formula & space group & functional & vibrational free energy (200 K) [meV/atom] \\
\hline
In(CN2)Cl & #11 & ML-DFT-r2SCAN & 74 \\
MnTi(CoO3)2 & #148 & ML-r²SCAN+U & 68 \\
Nb2Te & #129 & ML-r²SCAN+rVV10 & 2 \\
Mg2Al3H13 & Fm-3m & ML-DFT-r2SCAN & 158 \\